{"formula": "monoclinic HoFe2Sr2 (001) surface", "sg": "C2/c", "xc": "ML-RPBE", "C adsorption energy (RPBE) [eV]": 2.23}
{"formula": "amorphous 95ZnO-5SiO2 (mol%)", "xc": "ML-r²SCAN+rVV10", "remark": "a learned potential made the glass", "ΔE_f [eV/atom]": -1.64}
{"formula": "MgCoTeO6", "sg": "P-31c", "xc": "ML-r²SCAN+U and HSE06", "high-frequency dielectric constant": 4.73}
{"formula": "orthorhombic Ca2InGaTe5", "sg": "Ima2", "xc": "ML-DFT (r2SCAN)", "estimated bandgap [eV]": 0.69}
{"formula": "CaGe–AlP(001) interface", "xc": "ML-DFT (r2SCAN)", "specific interfacial energy [J/m²]": 0.05}
{"formula": "Li2AuVO2", "sg": "P-3m1", "case": "neutral O vacancy, O-rich", "xc": "ML-DFT (r2SCAN)", "defect formation energy [eV]": 5.52}
{"formula": "Ni3Sb–GaN(10-10) interface", "xc": "ML-r²SCAN with HSE06 band edges", "remark": "this method failed a lab check", "electron Schottky barrier [eV]": 1.23}
{"formula": "tetragonal GdCoBi5", "sg": "P4/mmm", "xc": "ML-DFT (r2SCAN)", "G [GPa]": 15.9}
{"formula": "tetragonal Ca4NpN5", "sg": "I4/m", "case": "Sm substitutional on Ca", "xc": "ML-hybrid DFT (HSE06)", "remark": "further charges may be stable; 4f levels left out", "donor level (0/+) above E_v [eV]": 1.77}
{"formula": "hexagonal zirconium monophosphide (ZrP)", "sg": "P6_3/mmc", "xc": "ML-DFT-PBEsol", "K_0 [GPa]": 147}
{"formula": "Zn(0001) on ZnGa2O4(001) (spinel structure)", "xc": "ML-r²SCAN+rVV10 with HSE06 band edges", "electron Schottky barrier [eV]": 0.79}
{"formula": "film of BaZrO3(100) [Pm-3m] on SiGe(110) [F-43m], coincidence cell 2", "xc": "ML-r²SCAN+rVV10", "remark": "this method failed a lab check", "ideal work of separation [J/m²]": 0.96}